Estimates for ideal, clean interfaces

Calculations on Fd-3m MgCu2(111) on I4/mcm Ta5Ge3(110) with ML-predicted r²SCAN+rVV10 yield an ideal work of separation of 3.48 J/m2.
Calculations on a Nb(110)/CaTiO3(010) stack with ML-predicted r²SCAN+rVV10 (remark: this method failed a lab check: work of separation) yield an ideal work of separation of 2.51 J/m2.
With ML-predicted r²SCAN+rVV10, we obtain for NiSi(210) (MnP structure) with a Cr(110) overlayer (remark: this method has passed no lab check, and failed one on pairs that react) an ideal work of separation of 3.67 J/m2.
With ML-predicted r²SCAN+rVV10, we obtain for Fm-3m NdTe(100) on Fd-3m YPt2(111) an ideal work of separation of 2.09 J/m2.
Calculations on Pm-3m LuPd(100) on P-421m BaS3(001) with ML-predicted r²SCAN+rVV10 (remark: this method failed a lab check: work of separation) yield an ideal work of separation of 3.83 J/m2.
With ML-predicted r²SCAN+rVV10, we obtain for a hexagonal NbN(10-11)/Ag2SO4(001) stack (remark: this method failed a lab check: work of separation) an ideal work of separation of 2.53 J/m2.
Calculations on Sn-terminated Zr2SnC(0001) (211 MAX structure) with an AgMg(110) overlayer with ML-predicted r²SCAN+rVV10 (remark: this method has passed no lab check, and failed one on pairs that react) yield an ideal work of separation of 1.96 J/m2.
Calculations on Pm-3m Ba3SnO(100) on I4/mmm Gd2BiO2(001) with ML-predicted r²SCAN+rVV10 yield an ideal work of separation of 1.79 J/m2.
With ML-predicted r²SCAN+rVV10, we obtain for P63/mmc TiSe(10-10) on P63/mmc PtSb(10-10) an ideal work of separation of 0.64 J/m2.
With ML-predicted r²SCAN+rVV10, we obtain for a Dy(0001)/Ru7B3(0001) stack an ideal work of separation of 4.66 J/m2.
With ML-predicted r²SCAN+rVV10, we obtain for R-3m RbSmS2(10-14) on I-42d ZnSnSb2(110) an ideal work of separation of 0.47 J/m2.
With ML-predicted r²SCAN+rVV10, we obtain for an AlB2(10-12)/RuAl(111) stack an ideal work of separation of 5.28 J/m2.